Surrogate-model predictions

With ML-predicted DFT-HSE06, we obtain for the F(O)–Nb(Hf) pair in baddeleyite-type hafnium oxide a complex binding energy (> 0 is attractive) for neutral defects of 1.45 eV. With ML-predicted DFT-HSE06, we obtain for the As(Zr)–Hf(Zr) pair in baddeleyite (zirconia) (remark: shallow levels aren't counted) a (-/3-) CTL above the VBM of 4.6 eV. Calculations on the As(Al)–Zr(Al) pair in α-alumina with surrogate DFT-HSE06 (remark: shallow levels aren't counted) yield a (-/2-) CTL above the VBM of 6.86 eV. With ML-estimated DFT-HSE06, we obtain for the Ag(Zn)–Ni(i) pair in wurtzite zinc oxide (space group #186) a complex binding energy (> 0 is attractive) for neutral defects of 2.17 eV.